Formula, Symmetry, System, Theory, Remark, Valence band maximum below the vacuum level [eV]
K3La(BO3)2, Pnma, (010) surface plane, ML-DFT (r2SCAN), -, 3.90
PbHfO4, I41/a, (001) surface plane, ML-DFT (r2SCAN), -, 7.31
NaAg2AsO4, Pmn21, (010) surface, ML-DFT (r2SCAN), -, 5.60
tetragonal inverse spinel SnMg2O4, -, (001) surface plane, ML-DFT (r2SCAN), -, 6.16
Si28B4C31, P-43m, (211) surface plane, ML-DFT (r2SCAN), -, 5.25
CsAgPt3Se4, P6/mmm, (21-31) surface plane, ML-r2SCAN+rVV10, -, 4.51
Ca3CuO4, Pmmn, (001) surface, ML-DFT (r2SCAN), -, 3.32
Zr3MoN6, P21, (100) surface plane, ML-DFT (r2SCAN), -, 5.62
PbFePuO6, P-31c, (0001) surface, ML-r2SCAN+U, -, 5.65
ordered CdZr0.125Ti0.875O3, R3, (01-12) surface plane, ML-DFT (r2SCAN), -, 6.48
AlSi2C2P, Cmc21, (010) surface plane, ML-DFT (r2SCAN), -, 5.45
Sr3Pu2NpC6N3, C2/m, (10-1) surface plane, ML-r2SCAN+rVV10, -, 2.48
Y2In3N5, R3m, (01-12) surface plane, ML-DFT (r2SCAN), -, 4.10
KNdCl4, P4/mmm, (101) surface plane, ML-DFT (r2SCAN), 4f levels left out, 7.44
RbAuUSeS2, Cmcm, (130) surface plane, ML-r2SCAN+rVV10, -, 4.07
Cs2CeS3, Cmcm, (131) surface plane, ML-DFT (r2SCAN), -, 4.21
Be11CN6, R3, (10-14) surface, ML-DFT (r2SCAN), -, 4.15
Pr2Ge2O7, P21/c, (10-1) surface plane, ML-DFT (r2SCAN), 4f levels left out, 6.43
FePa2S6, P21/c, (11-3) surface plane, ML-DFT (r2SCAN), -, 5.55
cesium strontium chloride, P63/mmc, (11-21) surface plane, ML-DFT (r2SCAN), -, 6.65
Be3AlPS3, R3m, (11-20) surface plane, ML-DFT (r2SCAN), -, 6.17
Li2HfTeO6, P21/c, (110) surface plane, ML-DFT (r2SCAN), -, 6.53
ThSn2O6, C2/c, (110) surface plane, ML-DFT (r2SCAN), -, 7.07
MnReCl6, P3112, (0001) surface, ML-r2SCAN+rVV10, -, 6.47
PbZnF6, R-3, (02-21) surface plane, ML-r2SCAN+rVV10, -, 9.68
Bi2(NH2)F5, C2, (310) surface plane, ML-DFT (r2SCAN), -, 6.75
Ba3SiWSeS4O6, Pnma, (001) surface plane, ML-DFT (r2SCAN), -, 5.49
NbSeBr3, P2/c, (121) surface plane, ML-r2SCAN+rVV10, -, 5.99
ordered As2Te1.5Se1.5, R3m, (10-11) surface plane, ML-DFT (r2SCAN), -, 5.16
silver cyanate, P21/m, (100) surface plane, ML-r2SCAN+U, -, 6.34
ordered Cs0.5Rb0.5GaO2, P1, (100) surface plane, ML-r2SCAN+rVV10, -, 4.13
Mn2H6ON2, P21/c, (001) surface plane, ML-r2SCAN+rVV10, -, 3.42